Estimated by a model fitted to DFT

We ran ML-r2SCAN+rVV10 on the cubic YB₆(110)/tetragonal PbTiO₃(100) interface (remark: this method failed a lab check: work of separation) and found that its W_sep is 2.08 J/m^2.